Q: What does ML-r2SCAN+rVV10 give for amorphous B79P13Ti8 oxide (remark: a learned potential made the glass)?
A: The density is 2.14 g cm⁻³.

Task: estimate the ML-r²SCAN result for melt-quenched amorphous Ni0.47Y0.26Ta0.2Al0.07 (remark: a learned potential made the glass).
Answer: density 8.48 g cm⁻³

Q: What does ML-r2SCAN+rVV10 give for glassy Sb0.43Te0.3Se0.27 (remark: a learned potential made the glass)?
A: The density is 5.61 g cm⁻³.

Q: What does ML-r2SCAN+rVV10 give for amorphous Ge55As24Sb21 (remark: a learned potential made the glass)?
A: The density is 5.47 g cm⁻³.

Q: What does ML-r2SCAN+rVV10 give for amorphous Sn82Na18 oxide (remark: a learned potential made the glass)?
A: The density is 6.05 g cm⁻³.

Task: estimate the ML-r2SCAN+rVV10 result for amorphous Ga38Mg32Al30 oxide (remark: a learned potential made the glass).
Answer: density 3.91 g cm⁻³

Q: What does ML-r²SCAN give for melt-quenched amorphous Fe0.73B0.14Co0.13 (remark: a learned potential made the glass)?
A: The density is 7.59 g cm⁻³.

Task: estimate the ML-r2SCAN+rVV10 result for amorphous Hf86P14 oxide (remark: a learned potential made the glass).
Answer: density 8.29 g cm⁻³

Q: What does ML-r2SCAN+rVV10 give for glassy S0.6Ge0.29Ag0.11 (remark: a learned potential made the glass)?
A: The density is 3.59 g cm⁻³.

Q: What does ML-r²SCAN give for melt-quenched amorphous Cu0.71Y0.29 (remark: a learned potential made the glass)?
A: The density is 6.90 g cm⁻³.

Task: estimate the ML-r2SCAN+rVV10 result for glassy Ge0.48Se0.44In0.08 (remark: a learned potential made the glass).
Answer: density 5.05 g cm⁻³

Q: What does ML-r2SCAN+rVV10 give for glassy Hf0.66Si0.2Al0.08Ti0.06O1.96 (remark: a learned potential made the glass)?
A: The density is 7.24 g cm⁻³.